Surrogate-model predictions

ML-predicted HSE06 predicts that substitutional Sn on the Al sublattice beside substitutional Se on the O sublattice in α-Al2O3 in R-3c has a fixed-charge binding energy (q = +3) of -0.69 eV.

ML-predicted HSE06 predicts that Na replacing a Ga atom paired with a V_Ga vacancy in wurtzite GaN has a binding energy in the neutral charge state of 2.47 eV.

ML-predicted HSE06 gives the I_O substitutional defect directly beside Zn on the Si sublattice in α-quartz SiO2 a binding energy (positive if they attract) (between neutral defects) of 7.33 eV.

estimated HSE06 predicts that Hf on In's site next to Na on In's site in bixbyite In2O3 in Ia-3 has a binding energy associated with Hf_In(+1) + Na_In(-2) → Hf_In–Na_In(-1) of 1.01 eV.

estimated HSE06 gives a complex of a single Mg atom replacing C and the P-on-Si substitution at nearest-neighbour separation in 4H-SiC a binding energy for Mg_C(-2) + P_Si(+1) → Mg_C–P_Si(-1) of 1.99 eV.

ML-estimated HSE06 gives a Mg atom occupying a Hf site beside a Cd_Hf substitution in monoclinic HfO2 a binding energy (positive if they attract) (Fermi level at the conduction band's bottom) of -0.69 eV.

ML-HSE06 gives a complex of an extra, interstitial cobalt atom and a manganese interstitial in diamond cubic Si in Fd-3m a binding energy (positive if they attract) (Co_i(+1) + Mn_i(0) → Co_i–Mn_i(+1)) of 0.47 eV.

ML-estimated HSE06 predicts that Li on Be's site next to Lu on Be's site in wurtzite BeO in P63mc has a binding energy of the neutral pair of 8.3 eV.

ML-estimated HSE06 gives Ta on the Hf sublattice and interstitial Co on neighbouring sites in HfZrO4 in Pc (an ordered alloy) a binding energy for all-neutral constituents of 0.46 eV.

estimated HSE06 predicts that the Ga_O-Sb_Ge pair in rutile GeO2 has a Fermi-level-dependent binding energy at the valence band's top of -1.79 eV.

estimated HSE06 predicts that a vacancy on the gallium site paired with a nickel atom at an interstitial site in zinc-blende GaSb has an energy gain upon v_Ga(-1) + Ni_i(0) + h⁺ → v_Ga–Ni_i(0) of 0.74 eV.

estimated HSE06 gives Sb occupying one Mo site in the first coordination shell of Nb on the Mo sublattice in 2H-MoS2 in P63/mmc a binding energy with pair and constituents neutral of -0.18 eV.

estimated HSE06 gives the nearest-neighbour configuration of the S-on-O substitution and the P_Ti substitutional defect in tetragonal SrTiO3 in I4/mcm a binding energy (positive if they attract) (P_Ti(+1) + S_O(+4) → P_Ti–S_O(+5)) of 0.79 eV.

surrogate HSE06 gives As on Mg's site next to Hf on Mg's site in rock-salt MgO a binding energy (positive if they attract) (As_Mg(+1) + Hf_Mg(+2) → As_Mg–Hf_Mg(+3)) of -0.41 eV.

estimated HSE06 predicts that substitutional Mg on the Sn sublattice next to interstitial Co in rutile SnO2 has a binding energy for all-neutral constituents of 5.36 eV.

estimated HSE06 predicts that the Cd_Zn-Si_Ga pair in crystalline InGaZnO4, with Ga and Zn ordered in rows has a defect-pair binding energy for Cd_Zn(0) + Si_Ga(+1) → Cd_Zn–Si_Ga(+1) of 0.14 eV.